Estimates for ideal, clean interfaces

According to ML-predicted r2SCAN+rVV10, CaCu5-type ThIr5(11-21) on a C15 YRh2(111) substrate has a work of separation per unit area of 4.38 J m⁻².

According to ML-predicted r2SCAN+rVV10, perovskite Ti3AlC(111) on a spinel Mg2GeO4(111) substrate (remark: this method failed a lab check: work of separation) has a work of separation per unit area of 3.75 J m⁻².

According to ML-predicted r2SCAN+rVV10, Pm-3m NbO(110) on P63/mmc Ti(10-10) has a work of separation per unit area of 3.45 J m⁻².

At the ML-predicted r2SCAN+rVV10 level, Pm-3n Nb3Au(100) on I4/mmm TiGa3(112) shows a work of separation per unit area of 3.49 J m⁻².

According to ML-predicted r2SCAN+rVV10, α-CdP2(100) on a hexagonal YCuO2(11-22) substrate has a work of separation per unit area of 0.78 J m⁻².

At the ML-predicted r2SCAN+rVV10 level, cubic Ir(110) on a rhombohedral LaCuO3(10-14) substrate shows a work of separation per unit area of 3.18 J m⁻².

According to ML-predicted r2SCAN+rVV10, fcc Ni(110) on a cubic CdTe(110) substrate (remark: this method failed a lab check: work of separation) has a work of separation per unit area of 1.74 J m⁻².

At the ML-predicted r2SCAN+rVV10 level, C2/m SrBi2O4(100) on P63/mmc MoSe2(0001) shows a work of separation per unit area of 0.27 J m⁻².

According to ML-predicted r2SCAN+rVV10, Fd-3m ScNi2(100) on P213 RhSi(111) has a work of separation per unit area of 4.22 J m⁻².

According to ML-predicted r2SCAN+rVV10, orthorhombic Al2TiO5(010) on a cubic K2SnCl6(110) substrate has a work of separation per unit area of 0.57 J m⁻².

According to ML-predicted r2SCAN+rVV10, antifluorite Rh2P(110) on a B2 PrMg(110) substrate has a work of separation per unit area of 3.48 J m⁻².

According to ML-predicted r2SCAN+rVV10, Cu(111) on RuB2(210) (ruthenium diboride structure) (remark: this method has passed no lab check, and failed one on pairs that react) has an interface separation energy of 3.05 J m⁻².

According to ML-predicted r2SCAN+rVV10, CsCl-type SmRh(110) on a cubic Fe(110) substrate has a work of separation per unit area of 3.37 J m⁻².

At the ML-predicted r2SCAN+rVV10 level, L10 MnPt(001) on a cubic HfN(100) substrate shows a work of separation per unit area of 2.66 J m⁻².

According to ML-predicted r2SCAN+rVV10, L10 NbIr(110) on a rhombohedral Ba3As2O8(01-12) substrate (remark: this method failed a lab check: work of separation) has a work of separation per unit area of 1.28 J m⁻².

According to ML-predicted r2SCAN+rVV10, hexagonal Dy(10-11) on a CsCl-type PrHg(110) substrate has a work of separation per unit area of 1.95 J m⁻².

According to ML-predicted r2SCAN+rVV10, monoclinic Ir4Si5(100) on an orthorhombic Pd2B(110) substrate has a work of separation per unit area of 2.48 J m⁻².

According to ML-predicted r2SCAN+rVV10, cubic V3Sn(111) on a cubic Rb2PbCl6(111) substrate (remark: this method failed a lab check: work of separation) has a work of separation per unit area of 2.62 J m⁻².

At the ML-predicted r2SCAN+rVV10 level, B2 TbMg(100) on an orthorhombic TiSi(001) substrate shows a work of separation per unit area of 2.63 J m⁻².

At the ML-predicted r2SCAN+rVV10 level, pyrite-type PdSb2(100) on an α-V3S(110) substrate shows a work of separation per unit area of 1.83 J m⁻².

At the ML-predicted r2SCAN+rVV10 level, P21/m NbSe3(001) on Fd-3m Y2Ti2O7(110) (remark: this method failed a lab check: work of separation) shows a work of separation per unit area of 0.81 J m⁻².

According to ML-predicted r2SCAN+rVV10, I4/mmm ZrAl3(001) on Fm-3m HgF2(110) (remark: this method failed a lab check: work of separation) has a work of separation per unit area of 4.04 J m⁻².

At the ML-predicted r2SCAN+rVV10 level, cubic MgAu(110) on a cubic InSb(111)A substrate (remark: this method failed a lab check: work of separation) shows a work of separation per unit area of 1.04 J m⁻².

According to ML-predicted r2SCAN+rVV10, Cmm2 V2MoO8(010) on P-3m1 BaMg2Sb2(0001) has a work of separation per unit area of 1.73 J m⁻².